However they are worded, all statements below give machine-learned estimates of the named method's results, not calculations or measurements. Some random noise has been added.

In surrogate HSE06, the interstitial detachment energy (cost of moving the added interstitial far from the cluster, all species neutral) associated with interstitial O held at the Se3V cluster in Si is 1.12 eV.
Q: What is the surrogate r2SCAN energy of segregation (dopant at the optimal interface site minus dopant in the semiconductor) for an extra Nb atom between lattice sites at the Re/Si(110) interface (remark: an idealized interface)? A: -2.5 eV.
At the surrogate HSE06 level, the binding energy (neutral pair relative to its separate neutral parts, positive if bound) for the O-on-Mo substitution as a nearest neighbour of the Zn adatom in monolayer MoTe2 is 2.4 eV.
In the case of Zr on the Si sublattice and one Be atom in place of a host Si atom in adjacent positions in the silicon lattice (remark: all defects neutral), the pairwise binding energy from surrogate HSE06 is 1.48 eV.
For Se at a site normally held by N and W occupying one Al site on neighbouring sites in AlN (P63mc), surrogate HSE06 gives the association energy (energy released on pairing, with all species neutral) as 0.1 eV.
With exchange and correlation described by surrogate r2SCAN, the relaxed film-substrate work of separation for Si-ended CoSi(111) (FeSi structure) coated with Mo(110), with 3/4 ML of H at the boundary (remark: not checked against measurements) is 2.4 J/m2.
The predicted solute segregation energy (energy with the dopant at its preferred interface site less that with it in the semiconductor) for the S interstitial at the junction of Be and Ge(110) (remark: an idealized interface), using surrogate r2SCAN, is about -2.3 eV.
Property: work of separation (relaxed separated slabs minus the joined interface, per unit area, with the impurity on its preferred side); system: the Sb(0001)/fluorite-type CoSi2(110) interface after the addition of 2.5 atoms of F per square nanometre (remark: not checked against measurements); surrogate r2SCAN value: about 0.67 J/m².
The surrogate r2SCAN data give the best-site segregation energy for Zn on a host lattice site in the interfacial region of IrGa (relaxed from COD 1523837)/Si(111) (remark: an idealized interface) as -1.1 eV.
For the dopant segregation energy (positive if the dopant prefers the semiconductor interior to every interface site) of the Sb_Si substitutional defect at the junction of RhGa (relaxed from COD 1540930) and Si(001) (remark: an idealized interface), surrogate r2SCAN yields about -1.1 eV.
The surrogate r2SCAN+rVV10 relaxed separation work (lower of the values for leaving the impurity on the film or on the substrate) for the RuAl(110)/VC(001) (rock salt structure) boundary decorated with 6.5 atoms of S per square nanometre (remark: this method has passed no lab check, and failed one on pairs that react) is about 0.6 J/m².
[surrogate r2SCAN] The interface segregation energy for the Sc2Pt/Si(111) interface with one Pd atom in an interstitial position (remark: an idealized interface) is -0.9 eV.
The bulk-to-interface transfer energy (dopant energy at the best interface site minus that in the semiconductor) obtained with surrogate r2SCAN for an extra Mo atom between lattice sites at the interface of SiGe(110) with an overlayer of ScIr2 (relaxed from COD 2310175) (remark: an idealized interface) is -1.8 eV.
We consider the N_i defect located at the Si(001)/Lu5Si3 boundary (remark: an idealized interface), for which the surrogate r2SCAN interface segregation energy (referenced to the dopant inside the semiconductor, negative if the best interface site attracts it) is -2.3 eV.
The table lists the surrogate r2SCAN segregation energy (dopant energy at the best interface site minus that inside the semiconductor) for the Ru interstitial at the interface between amorphous Al0.5Ca0.5O0.91N0.23 and Si3Ge(001) (remark: an idealized interface; a learned potential made the glass) as about -1.10 eV.
